Estimated by a model fitted to DFT

formula; space group; case; theory; remark; result
wurtzite GaN; P63mc; 1NN complex of substitutional Te on the N site with substitutional Be on the Ga site; ML-predicted HSE06; -; neutral binding energy 4.34 eV
fluorite CeO2; -; N atom occupying an O site paired with a N atom at an interstitial site; estimated HSE06; shallow levels aren't counted; transition level above valence band (0/-2) 2.67 eV
zinc-blende ZnS; -; La in place of one Zn atom beside a F_S substitution; estimated HSE06; -; energy gain upon F_S(+1) + La_Zn(+1) → F_S–La_Zn(+2) 0.13 eV
monoclinic HfO2; -; first-neighbour pair formed by the C-on-Hf substitution and substitutional Ca on the Hf site; surrogate HSE06; -; stabilization energy of the pair in C_Hf(+1) + Ca_Hf(0) → C_Hf–Ca_Hf(+1) 1.52 eV
Si; Fd-3m; I migration by the interstitial mechanism, diamond-cubic, charge +1; ML-r2SCAN; -; migration barrier 1.72 eV
θ-Al2O3; -; nearest-neighbor pair of Ge substituting for Al and substitutional Ge on the Al sublattice; ML-estimated HSE06; -; binding energy (positive if they attract) (Ge_Al(+1) + Ge_Al(+1) → Ge_Al–Ge_Al(+2)) -0.56 eV
InGaZnO4; P2/m; complex of O on the Ga site and Sn in place of one In atom, an ordered alloy; ML-predicted HSE06; -; binding energy, neutral complex from neutral partners 0.85 eV
bulk 2H-WSe2; -; nitrogen atom occupying a selenium site paired with a sodium atom at an interstitial site; surrogate HSE06; -; binding energy (Fermi level at the conduction band's bottom) 0.59 eV
4H-SiC; P63mc; nearest-neighbour configuration of the N interstitial and the B_C substitutional defect; ML-HSE06; shallow levels aren't counted; +3/+2 thermodynamic level (from VBM) 0.16 eV
β-Ga2O3; C2/m; F at a site normally held by O next to the Cu interstitial; ML-estimated HSE06; shallow levels aren't counted; thermodynamic charge transition level (+3/+2) from the valence band 1.46 eV
m-ZrO2; -; C-on-O substitution directly beside the N interstitial; ML-estimated HSE06; shallow levels aren't counted; location of ε(-3/-4) above the valence band edge 4.34 eV
cubic diamond (C); -; vacancy of C next to interstitial Mn; surrogate HSE06; shallow levels aren't counted; position of the -1/-2 level above the VBM 5.05 eV